Estimated by a model fitted to DFT

Fm-3m Ir2P(111) on P-1 Bi4O7(100); ML-r2SCAN+rVV10 (remark: this method failed a lab check: work of separation); ideal work of separation (W_sep) 1.6 J/m²
Cmcm BaPd(010) on P41212 SiO2(001); ML-r2SCAN+rVV10 (remark: this method failed a lab check: work of separation); ideal work of separation (W_sep) 2.1 J/m²
Pnma NiSi(001) on P42/mnm RuO2(100); ML-r2SCAN+rVV10; ideal work of separation (W_sep) 3 J/m²
cubic TiN (100) on a cubic Au (111) substrate; ML-r2SCAN+rVV10; ideal work of separation (W_sep) 1.6 J/m²
cubic CdF2 (111) on an orthorhombic Ca3VN3 (001) substrate; ML-r2SCAN+rVV10; ideal work of separation (W_sep) 2 J/m²
cubic CaO (100) on a tetragonal ZnF2 (101) substrate; ML-r2SCAN+rVV10; ideal work of separation (W_sep) 0.8 J/m²
film of Ir (111) on NaCl (110); ML-r2SCAN+rVV10 (remark: this method failed a lab check: a work of adhesion's change between two substrates); separation work 0.6 J/m²
cubic YbPd (110) on a cubic ScRh3 (111) substrate; ML-r2SCAN+rVV10; ideal work of separation (W_sep) 2.9 J/m²
orthorhombic SrNbO3 (010) on a tetragonal LaOBr (001) substrate; ML-r2SCAN+rVV10 (remark: this method failed a lab check: work of separation); ideal work of separation (W_sep) 0.9 J/m²
cubic Co2MnSi (110) on a monoclinic MoO2 (010) substrate; ML-r2SCAN+rVV10; ideal work of separation (W_sep) 1.8 J/m²
cubic TmAu (100) on a tetragonal Ta2Ni (110) substrate; ML-r2SCAN+rVV10; ideal work of separation (W_sep) 3.9 J/m²
I-4 Ti3Ge(101) on Cmcm MgTi2O5(001); ML-r2SCAN+rVV10 (remark: this method failed a lab check: work of separation); ideal work of separation (W_sep) 2.9 J/m²